ML estimates for possibly hypothetical materials

With ML-r²SCAN, we obtain for La7Cu7Te10Mo2Se8 in Cmc21 an optical dielectric constant calculated with r2SCAN of 11.3.